Calculated results with some random noise added

According to approximate DFT-HSE06, Si on B's site next to a vacancy of B in cubic BAs (space group F-43m) has an Eb (Si_B⁺ + V_B²⁻ → (Si_B–V_B)⁻, energy cost of separating the pair) of 1.24 eV.
At the approximate DFT-HSE06 level, the vacancy–vacancy complex (V_O–V_O) in hafnium zirconate (space group Pc, #7) (ordered arrangement of the alloy atoms) shows an Eb (V_O²⁺ + V_O²⁺ → (V_O–V_O)⁴⁺, energy cost of separating the pair) of -0.14 eV.
At the approximate DFT-HSE06 level, the As–B complex (As_Ga–B_Ga) in zincblende gallium(III) arsenide shows a donor ionization energy (+/0) of 1.07 eV.
At the approximate DFT-r2SCAN level, N diffusing interstitially in tungsten disulphide (space group P6₃/mmc, #194) (bulk 2H, neutral, unpaired electrons: 1) shows an energy barrier for migration within the (0 0 1) plane of 2.65 eV.
At the approximate DFT-HSE06 level, B on Si's site next to N on C's site in 4H-SiC (space group P63mc) shows an Eb (neutral defects, energy cost of separating the pair) of 3.38 eV.
According to approximate DFT-HSE06, V_Ti-mediated Sr_Ti diffusion in titania (space group P4₂/mnm, #136) (rutile, -6 charge state) (remark: The guest and the vacancy have formal charges of one sign, so they may repel, and be kept together only by the definition) has a migration barrier in all three dimensions of 1.33 eV.
According to approximate DFT-HSE06, the B–Bi complex (B_Ge–Bi_Ge) in α-germanium has an Eb (B_Ge⁻ + Bi_Ge⁺ → (B_Ge–Bi_Ge)⁰, energy cost of separating the pair) of 0.94 eV.
At the approximate DFT-HSE06 level, Sr on Hf's site next to Ti on Hf's site in monoclinic HfO2 (space group P21/c) shows an Eb (Sr_Hf²⁻ + Ti_Hf⁰ → (Sr_Hf–Ti_Hf)²⁻, energy cost of separating the pair) of 0.97 eV.
According to approximate DFT-HSE06, the C–vacancy complex (C_O–V_O) in bixbyite indium sesquioxide (remark: C_O–v_O(+6) may not be converged; the host may rearrange around C_O(+4)) has an Eb (C_O⁴⁺ + V_O²⁺ → (C_O–V_O)⁶⁺, energy cost of separating the pair) of -1.19 eV.
At the approximate DFT-HSE06 level, B on Si's site next to interstitial H in HfSiO4 (space group I41/amd) shows an Eb (B_Si⁰ + Hᵢ⁺ → (B_Si–Hᵢ)⁺, energy cost of separating the pair) of 0.57 eV.
According to approximate DFT-HSE06, the Al–vacancy complex (Al_Si–V_Si) in diamond cubic elemental silicon (space group Fd3̄m, #227) (remark: the host may rearrange around v_Si(-2)) has an Eb (Fermi level at the conduction band minimum, energy cost of separating the pair) of 1.25 eV.
According to approximate DFT-HSE06, a B substitutional on Ga in wurtzite gallium(III) nitride (space group P6₃mc, #186) has a (+/0) donor level above the valence band of 0.31 eV.
According to approximate DFT-HSE06, Zr diffusing interstitially in boron nitride (space group P6₃/mmc, #194) (hexagonal, +2 charge state, unpaired electrons: 2) has an energy barrier for migration within the (0 0 1) plane of 1.15 eV.
At the approximate DFT-HSE06 level, Mg on Al's site next to N on O's site in α-Al2O3 (space group R-3c) shows a (2+/+) double donor level above the valence band of 1.29 eV.
According to approximate DFT-HSE06, the In–Si complex (In_Zn–Si_Zn) in wurtzite zinc(II) oxide (space group P6₃mc, #186) has an Eb (neutral defects, energy cost of separating the pair) of -0.45 eV.
According to approximate DFT-r2SCAN, V_Ni-mediated Au_Ni diffusion in nickel disilicide (space group Fm3̄m, #225) (fluorite-type) (remark: In r2SCAN the search met a form with two or more host atoms on other elements' sites, 3.1 eV under the path's top) has a migration barrier in all three dimensions of 3.84 eV.